At the ML-r²SCAN level, C₂Ca₂N₅Nb₄Sc₆ in P-1 shows a percentage of solar radiation absorbed by an opaque slab of 52.7 %.
At the ML-r²SCAN level, AuRh₄Y₅ in P4/mmm shows a percentage of solar radiation absorbed by an opaque slab of 38.7 %.